Surrogate-model predictions

Task: estimate the surrogate r2SCAN+rVV10 result for a Ho(101̄0) [P6₃/mmc]/CaMg₂As₂(0001) [P3̄m1] junction (remark: this method failed a lab check: work of separation).
Answer: work of separation (WoS) 1.5 J/m2

Q: What does surrogate r2SCAN+rVV10 give for a PtCoO₂(0001) [R3̄m]/NdSb(100) [Fm3̄m] junction?
A: The work of separation (WoS) is 3.76 J/m2.